Surrogate-model predictions (not first-principles results)

a-SiO2/a-HfO2 heterostructure with a ternary oxide interlayer of 50 cation% Ag and 50 cation% Mo by ML-r2SCAN (remark: a learned potential made the glass; this method failed a lab check; the HfO2 is largely crystalline) => threshold voltage shift -0.678 V
amorphous SiO2/HfO2 with an oxide layer of 75% Nb and 25% Be by ML-r2SCAN (remark: a learned potential made the glass; this method failed a lab check; the HfO2 is largely crystalline) => threshold voltage shift -0.119 V
a-SiO2/a-HfO2 heterostructure with a ternary oxide interlayer of 75 cation% V and 25 cation% Sr by ML-r2SCAN (remark: a learned potential made the glass; this method failed a lab check; the HfO2 is largely crystalline) => threshold voltage shift -0.470 V
amorphous SiO2/HfO2 with an oxide layer of In, at 10.9×10¹⁴ cations/cm² by ML-r2SCAN (remark: a learned potential made the glass; this method failed a lab check; the HfO2 is largely crystalline) => threshold voltage shift -0.168 V
a-SiO2/a-HfO2 heterostructure with a ternary oxide interlayer of 50 cation% Li and 50 cation% Dy by ML-r2SCAN (remark: a learned potential made the glass; this method failed a lab check; the HfO2 is largely crystalline) => threshold voltage shift -0.673 V
a-SiO2/a-HfO2 heterostructure with a ternary oxide interlayer of 75 cation% Ta and 25 cation% La by ML-r2SCAN (remark: a learned potential made the glass; this method failed a lab check; the HfO2 is largely crystalline) => threshold voltage shift -0.264 V
amorphous SiO2/HfO2 with an oxide layer of 75% B and 25% Te by ML-r2SCAN (remark: a learned potential made the glass; this method failed a lab check; the HfO2 is largely crystalline) => threshold voltage shift -0.567 V
a-SiO2/a-HfO2 heterostructure with a ternary oxide interlayer of 75 cation% Ce and 25 cation% Ta by ML-r2SCAN (remark: a learned potential made the glass; this method failed a lab check; the HfO2 is largely crystalline) => threshold voltage shift -0.473 V
amorphous SiO2/HfO2 with an oxide layer of 75% Tl and 25% Ta by ML-r2SCAN (remark: a learned potential made the glass; this method failed a lab check; the HfO2 is largely crystalline) => threshold voltage shift -0.969 V
a-SiO2/a-HfO2 heterostructure with a ternary oxide interlayer of 75 cation% Pr and 25 cation% Ca by ML-r2SCAN (remark: a learned potential made the glass; this method failed a lab check; the HfO2 is largely crystalline) => threshold voltage shift -0.716 V
a-SiO2/a-HfO2 heterostructure with a ternary oxide interlayer of 75 cation% Ga and 25 cation% Nb by ML-r2SCAN (remark: a learned potential made the glass; this method failed a lab check; the HfO2 is largely crystalline) => threshold voltage shift 0.091 V
amorphous SiO2/HfO2 with an oxide layer of 50% Dy and 50% Tm by ML-r2SCAN (remark: a learned potential made the glass; this method failed a lab check; the HfO2 is largely crystalline) => threshold voltage shift -0.316 V
a-SiO2/a-HfO2 heterostructure with a ternary oxide interlayer of 75 cation% Y and 25 cation% Dy by ML-r2SCAN (remark: a learned potential made the glass; this method failed a lab check; the HfO2 is largely crystalline) => threshold voltage shift -0.390 V
a-SiO2/a-HfO2 heterostructure with a ternary oxide interlayer of 50 cation% Lu and 50 cation% Mg by ML-r2SCAN (remark: a learned potential made the glass; this method failed a lab check; the HfO2 is largely crystalline) => threshold voltage shift -0.292 V
a-SiO2/a-HfO2 heterostructure with a ternary oxide interlayer of 75 cation% B and 25 cation% Lu by ML-r2SCAN (remark: a learned potential made the glass; this method failed a lab check; the HfO2 is largely crystalline) => threshold voltage shift -0.185 V
amorphous SiO2/HfO2 with an oxide layer of 75% Nd and 25% Zr by ML-r2SCAN (remark: a learned potential made the glass; this method failed a lab check; the HfO2 is largely crystalline) => threshold voltage shift -0.464 V